These calculated values have been blurred a little, so none is exact

Compound & Space group & Case & Method & Remark & Result \\
\hline
ZnSe & F-43m & sulfur migration by the interstitial mechanism, zinc-blende, charge 0 & approximate HSE06 & - & long-range migration barrier (in all three dimensions) 0.06 eV \\
α-Al2O3 & - & Mg in place of one Al atom & approximate HSE06 & - & transition level above valence band (0/-1) 0.51 eV \\
orthorhombic Si2N2O & - & O on N's site next to a vacancy of N & approximate HSE06 & v_N can rearrange into a lower defect & pair binding energy (O_N(+1) + v_N(+1) → O_N–v_N(+2)) -0.01 eV \\
HfO2 & Pca21 & nearest-neighbor pair of zirconium on the hafnium site and zirconium substituting for hafnium & approximate HSE06 & - & binding energy with the Fermi level at mid-gap 0.37 eV \\
β-Ga2O3 & - & complex of S on the O site and a Sn_Ga substitution & approximate HSE06 & - & binding energy (positive if they attract) (S_O(0) + Sn_Ga(+1) → S_O–Sn_Ga(+1)) 0.09 eV \\
Ge-I & - & C on Ge's site next to P on Ge's site & approximate HSE06 & - & binding energy (positive if they attract) (C_Ge(0) + P_Ge(+1) → C_Ge–P_Ge(+1)) -0.45 eV \\
2H-WSe2 & - & Mo on W's site next to P on Se's site & approximate HSE06 & - & neutral binding energy -0.03 eV \\
zinc-blende ZnS & - & Ag on Zn's site next to interstitial H & approximate HSE06 & - & transition level above valence band (0/-2) 3.09 eV \\
HfSiO4 & I41/amd & fluorine in place of one oxygen atom paired with an Y_Hf substitution & approximate HSE06 & the host may rearrange around F_O–Y_Hf(-2) & transition level below conduction band (0/-2) 1.04 eV \\
4H-SiC & P63mc & first-neighbour pair formed by N occupying one C site and interstitial F & approximate HSE06 & - & binding energy at E_F = the valence band's top -0.04 eV \\
wurtzite AlN & - & 1NN complex of the Li-on-Al substitution with Li at a site normally held by Al & approximate HSE06 & Li_Al–Li_Al(-4) may not be converged; Li_Al–Li_Al can rearrange into a lower defect & energy of the -3/-4 transition below the conduction band bottom 2.02 eV \\
monoclinic ZrO2 & - & Sc_Zr-H_i complex & approximate HSE06 & - & binding energy (positive if they attract) (Sc_Zr(0) + H_i(+1) → Sc_Zr–H_i(+1)) -0.07 eV \\
wurtzite GaN & P63mc & Be on Ga's site next to Li on Ga's site & approximate HSE06 & - & energy of the -2/-3 transition above the valence band top 1.54 eV \\
zinc-blende SiGe & F-43m & B on Ge's site next to interstitial H, an ordered alloy & approximate HSE06 & - & binding energy of the complex formed via B_Ge(-1) + H_i(-1) → B_Ge–H_i(-2) 0.17 eV \\
GeO2 & P3121 & interstitial Ti diffusion, α-quartz, charge +4 & approximate r2SCAN & - & energy barrier for diffusion (excluding formation) (along [0 0 1]) 1.48 eV \\
HfZrO4 & Pc & single O vacancy and an empty Hf lattice site on neighbouring sites, an ordered alloy & approximate HSE06 & the host may rearrange around v_Hf–v_O(+2); a lower state of v_Hf–v_O(+2) may be missing; the host may rearrange around v_Hf–v_O(+1) & thermodynamic +2/+1 level above the valence band 1.12 eV \\
bulk 2H-WS2 & - & W vacancy beside substitutional N on the S sublattice & approximate HSE06 & - & binding energy for N_S(-1) + v_W(0) → N_S–v_W(-1) -0.01 eV \\
SrTiO3 & I4/mcm & migration of interstitial H, tetragonal, charge +1 & approximate HSE06 & - & kinetic barrier to long-range diffusion (in all three dimensions) 0.27 eV \\
Mo & Im-3m & Re substituting Mo and migrating via a Mo vacancy, bcc & approximate r2SCAN & - & migration enthalpy (in all three dimensions) 1.31 eV \\
bulk hexagonal BN & - & Sb interstitial [+1], unpaired electrons: 2 & approximate r2SCAN & - & hopping barrier for long-range diffusion (within the (0 0 1) plane) 0.33 eV \\
crystalline InGaZnO4, with Ga and Zn ordered in rows & - & nearest-neighbor pair of a F_i interstitial and F substituting for O & approximate HSE06 & F_i can rearrange into a lower defect & binding energy (positive if they attract) (Fermi level at mid-gap) 0.89 eV \\
CdTe & F-43m & Na substituting Cd and migrating via a Cd vacancy [-3], zinc-blende & approximate r2SCAN & The guest and the vacancy have formal charges of one sign, so they may repel, and be kept together only by the definition; In r2SCAN a form with the empty site further from the guest, or the host further rearranged, lies up to 0.2 eV below the lowest compact form & activation energy for migration (in all three dimensions) 0.94 eV \\
B4 ZnO & - & nearest-neighbour pair of a vacancy left by a missing Zn atom and a vacancy on the Zn sublattice & approximate HSE06 & the host may rearrange around v_Zn–v_Zn(0) & neutral binding energy 1.15 eV \\
cubic Sc2O3 & - & Mg_Sc-Zr_Sc pair & approximate HSE06 & - & pair binding energy (Mg_Sc(-1) + Zr_Sc(-1) → Mg_Sc–Zr_Sc(-2)) 0.57 eV \\
anatase TiO2 & - & nearest-neighbour configuration of the V_O defect and substitutional Nb on the Ti site & approximate HSE06 & - & binding energy (positive if they attract) (Fermi level at the conduction band's bottom) -0.5 eV \\
beta-Si3N4 & - & Mg on Si's site next to interstitial O & approximate HSE06 & Mg_Si–O_i(0) can rearrange into a lower defect; Mg_Si–O_i can rearrange into a lower defect & 0/-1 level relative to the VBM 0.78 eV \\
rutile SnO2 & - & In_Sn substitutional defect immediately neighbouring the In-on-Sn substitution & approximate HSE06 & - & energy gain upon In_Sn(-1) + In_Sn(-1) → In_Sn–In_Sn(-2) -0.05 eV \\
rhombohedral LaAlO3 & - & complex of Ca at a site normally held by La and a vacancy on the O sublattice at nearest-neighbour separation & approximate HSE06 & - & pair binding energy for a Fermi level at mid-gap 0.15 eV \\
bixbyite In2O3 & - & vacancy left by a missing In atom directly beside the Zn-on-In substitution & approximate HSE06 & the host may rearrange around Zn_In–v_In(0) & transition level for 0/-1 relative to the VBM 1.38 eV \\
Co & P63/mmc & Ga migration by the vacancy mechanism, hcp, on Co's site, paired with a vacancy of Co & approximate r2SCAN & - & migration barrier (in all three dimensions) 1.13 eV \\
diamond (C) & - & Be_C-Be_C complex & approximate HSE06 & - & binding energy (positive if they attract) (between neutral defects) 3 eV \\